A machine-learned model estimated all of the following values to approximate the stated functional; they are not calculations or measurements. Some random noise has been added.

The neutral-state binding energy that estimated HSE06 assigns to a defect pair in SiGe with one Ru atom in place of a host Si atom next to substitutional Ba on the Ge site is 2.09 eV.
For the interstitial-to-cluster binding energy for interstitial C bound to a complex of one vacancy and four B on adjoining lattice sites in silicon (remark: all defects neutral), the estimated HSE06 value is 2.6 eV.
Within estimated HSE06, the defect binding energy (pair and separate parts all uncharged, positive means bound) for an interstitial C atom as a nearest neighbour of one N atom in place of a host Si atom in silicon comes to about 2.6 eV.
According to estimated HSE06, the interstitial binding energy (relative to the existing neutral cluster and a distant neutral interstitial, positive if bound) for a single W interstitial bound to a dopant-vacancy complex of composition C2V in Ge (Fd-3m) equals 4.8 eV.
For a system consisting of an interstitial Al atom trapped by a dopant-vacancy complex of composition N3V in Si (Fd-3m) (remark: all defects neutral), the estimated HSE06 incremental interstitial binding energy is about 2.61 eV.
As for the Cu_i defect attached to a single Se2V defect in Si (remark: all defects neutral), the interstitial-to-cluster binding energy with estimated HSE06 comes out at 2.8 eV.
The estimated HSE06 functional places the interstitial trapping energy (energy before capture minus energy after, neutral charge states throughout) for the complex formed when interstitial Pt joins a monovacancy with one Be substituted in its first shell in Ge (Fd-3m) at 4.11 eV.
In the case of Se at a site normally held by Si as a nearest neighbour of an interstitial N atom in SiGe (F-43m), the binding energy (neutral pair relative to its separate neutral parts, positive if bound) from estimated HSE06 is 1.1 eV.
The estimated HSE06 value of the defect-pair binding energy (all species neutral, positive for attraction) for the In_Si substitutional defect in the first coordination shell of Li on the Si sublattice in Si is 2.0 eV.
According to estimated HSE06, the binding energy of the added interstitial for the vacancy-centred ZnV cluster in Si after capturing an interstitial O atom (remark: all defects neutral) equals about 2.6 eV.
What does estimated HSE06 give for the neutral-state binding energy of the Cl interstitial next to a single Br atom replacing Si in silicon? 3.0 eV.
